Estimated by a model fitted to DFT

{"formula": "MgO", "case": "vacancy-assisted Nb on Mg sites (with V_Mg) in charge state +1, rock-salt", "xc": "ML-estimated r2SCAN", "migration barrier [eV]": 3.54}
{"formula": "bulk hexagonal BN", "case": "mobile interstitial Pt carrying total charge +1", "xc": "ML-predicted r2SCAN", "energy barrier for diffusion (excluding formation) [eV]": 0.36}